Surrogate-model predictions

Formula & Theory & Remark & Work of separation [J/m²] \\
\hline
fluorite-type CeO$_2$(110)/Ag(111) interface & ML-estimated r2SCAN+rVV10 & this method failed a lab check: a work of adhesion's change between two substrates & 0.85 \\
tetragonal MnPd(101) deposited on trigonal La$_2$O$_2$Se(01$\bar{1}$1) & ML-estimated r2SCAN+rVV10 & this method failed a lab check: work of separation & 1.25 \\
cubic LuMg(110) deposited on tetragonal Hf$_5$Te$_4$(110) & ML-estimated r2SCAN+rVV10 & - & 1.67 \\
Pmmn TaNi3(001) on P4/mbm Nb3B2(100) & ML-estimated r2SCAN+rVV10 & - & 4.94 \\
tetragonal Ti$_2$N(110) deposited on hexagonal TiB$_2$(0001) & ML-estimated r2SCAN+rVV10 & - & 6.19 \\
F-43m AlSb(100) on P4/nmm SrTiN2(001) & ML-estimated r2SCAN+rVV10 & - & 0.71 \\
tetragonal CoSn$_2$(100) deposited on tetragonal TaP(101) & ML-estimated r2SCAN+rVV10 & - & 1.89 \\
hexagonal TaSi$_2$(10$\bar{1}$0) deposited on cubic ZrW$_2$(110) & ML-estimated r2SCAN+rVV10 & - & 5.3 \\
P-4m2 InGaSb2(100) [zincblende (110)] on P42/mnm MnO2(110) & ML-estimated r2SCAN+rVV10 & - & 1.47 \\
MnP-type PtSi(011)/Ir(111) interface & ML-estimated r2SCAN+rVV10 & this method has passed no lab check, and failed one on pairs that react & 3.58 \\
tetragonal In(110) deposited on cubic CsBr(110) & ML-estimated r2SCAN+rVV10 & this method failed a lab check: work of separation & 0.29 \\
Pm-3m MgPd(110) on R-3m RbLaSe2(10-14) & ML-estimated r2SCAN+rVV10 & this method failed a lab check: work of separation & 0.91 \\
tetragonal CuAlTe$_2$(001) deposited on rhombohedral MoS$_2$(0001) & ML-estimated r2SCAN+rVV10 & - & 0.2 \\
monoclinic Hf$_2$Te(100) deposited on tetragonal Nb$_3$Si(110) & ML-estimated r2SCAN+rVV10 & - & 3.04 \\
hexagonal TaSi$_2$(10$\bar{1}$0) deposited on cubic MgSe$_2$(110) & ML-estimated r2SCAN+rVV10 & this method failed a lab check: work of separation & 2.07 \\
TaN(10$\bar{1}$1) (P$\bar{6}$m2) deposited on rhombohedral RbTmS$_2$(0001) & ML-estimated r2SCAN+rVV10 & this method failed a lab check: work of separation & 0.36 \\